Machine-learning estimates, not calculations

- Fm-3m Al(110) on P63/mmc V2AlC(0001): estimated r2SCAN+rVV10 work of separation 3.91 J/m²
- orthorhombic Mo2C(010)/rhombohedral Ba3Nb2O8(0001) interface: estimated r2SCAN+rVV10 (remark: this method failed a lab check: work of separation) work of separation 0.94 J/m²